| Compound | Symmetry | Theory | Cohesive energy [eV per atom] |
|---|---|---|---|
| CuGe5Se8 | P-42m | ML-r²SCAN | 3.3 |
| ordered Mg₀.₅Zn₀.₅Sn | Cmcm | ML-r²SCAN | 2.3 |
| C₁₂H₁₁ClN₂O₈ | C2/c | ML-r2SCAN+rVV10 | 4.8 |
| Ga₄Y₃Si₂ | C2/m | ML-r²SCAN | 4.4 |
| Sn₂SrSb₂ | P3̄m1 | ML-r2SCAN+rVV10 | 3.4 |
| Sr6Mg2Al11Ge3B8 | Fmmm | ML-r2SCAN+rVV10 | 4.3 |
| Zn₃YP₃ | P6₃/mmc | ML-r²SCAN | 3.4 |
| MgFrSb | P6₃/mmc | ML-r2SCAN+rVV10 | 2.4 |
| La₂Ge₃Co | Imm2 | ML-r²SCAN | 4.8 |
| Ti₃ScN₅ | P4/nmm | ML-r²SCAN | 6.4 |
| TcNb₃Sc₂Ba₂C₂ | P1 | ML-r²SCAN | 5.5 |
| Ti₂HfSC | P4/mmm | ML-r²SCAN | 6.3 |
| Co₂Pb₄Sb₂O₁₃ | P3 | ML-r²SCAN | 4.3 |
| CsPrTe2 | R-3m | ML-r2SCAN+rVV10 | 4.2 |
| TaVRu2 | P4/mmm | ML-r²SCAN | 6.7 |
| MoSc₃P₇ | Cmcm | ML-r²SCAN | 4.7 |
| Ag₂Sr₂Ba₇ | Cm | ML-r²SCAN | 2.2 |
| O14H18Br2N2Pd | P-1 | ML-r2SCAN+rVV10 | 3.5 |
| Pb₂RaTeSe₂ | P3̄m1 | ML-r2SCAN+rVV10 | 3.7 |
| CoZn₂AlYLaO₈ | Pc | ML-r²SCAN | 5.6 |
| ordered Hf₀.₂₅Zr₀.₇₅Nb₂ | R3m | ML-r²SCAN | 6.1 |
| Ti12Si12Pt7Rh | Amm2 | ML-r2SCAN+rVV10 | 6.1 |
| Ta₃AlS₃ | P312 | ML-r²SCAN | 6.1 |
| Ga₃Ru₄Pd | R3̄m | ML-r²SCAN | 4.9 |
| Y2ScRh3 | P4/mmm | ML-r²SCAN | 5.7 |
| Y₂Si₃Pd₈PtRh | P2 | ML-r²SCAN | 5.2 |
| ordered K₁.₅Na₀.₅AgSb | Cc | ML-r2SCAN+rVV10 | 2.4 |
| Ba₂BPSe₆ | P3̄1m | ML-r2SCAN+rVV10 | 4.1 |
| Cs2PtGe2 | Cmcm | ML-r2SCAN+rVV10 | 3.6 |
| Hf2ZrNi2Ru2As4 | Pm | ML-r²SCAN | 5.5 |
| HgNaKS₂ | Cmme | ML-r2SCAN+rVV10 | 2.8 |
| MnRu3Ga4 | R3 | ML-r²SCAN | 4.5 |